Crystal	Space group	Method	ν of the strongest IR band [cm⁻¹]
Bi3Ag2LiS6	Pnma	ML-r2SCAN+rVV10 and r2SCAN	97
LiMg2ZnInO5	Cm	ML-r2SCAN	382
orthorhombic perovskite CrLaO3	-	ML-r2SCAN+U and HSE06	417
GaBe2CuS4	P1	ML-r2SCAN	510
HgFeMoO4	I-4m2	ML-r2SCAN+U and HSE06	703
AuSeO4	P-1	ML-PBEsol+U	719
ScP3O9	C2221	ML-r2SCAN	1063
GeAsP	P21	ML-r2SCAN+rVV10 and r2SCAN	330
CoScGd6O12	Cmc21	ML-r2SCAN and HSE06	284
Si3ZrO8	I-42m	ML-r2SCAN	942
Cr3KS8	C2/m	ML-r2SCAN+U and HSE06	395
Sr3CoTaO7	Aea2	ML-r2SCAN+U and HSE06	297
CaCrGeO6	P42nm	ML-r2SCAN+U and HSE06	428
Cs2MnV2Se6Cl2	Cmm2	ML-r2SCAN+U and HSE06	293
Bi2W3O16Po2	C2/c	ML-r2SCAN	599
Mn4RhS2O14H6	P-1	ML-r2SCAN and HSE06	2092
WNiMgO6	P-31c	ML-r2SCAN	549
GaIn2F9	P321	ML-r2SCAN	537
Mo2MgO7	P21	ML-r2SCAN	761
Sr3BRhO6	R-3c	ML-r2SCAN	988
HfCd2O4	P4122	ML-r2SCAN	331
TcMo11Zr5SbO48	Cm	ML-r2SCAN	745
AlI3	C2/m	ML-r2SCAN+rVV10 and r2SCAN	277
WCaBaO5	P21/c	ML-r2SCAN	455
WAlLaO6	P-31c	ML-PBEsol+U	467
VClF2	C2/m	ML-r2SCAN+U and HSE06	440
PrOF	P4/nmm	ML-r2SCAN	290
ordered Mg0.5Zn0.5S0.5Se0.5	R3m	ML-r2SCAN+rVV10 and r2SCAN	306
In8Cd2SiP8S4	P3	ML-r2SCAN	379
TaScO4	P2/c	ML-r2SCAN	511
Cs2PdV2O6Br2	Cmm2	ML-r2SCAN+U and HSE06	723
Al2Cu2O3S	C2	ML-r2SCAN+rVV10 and r2SCAN	721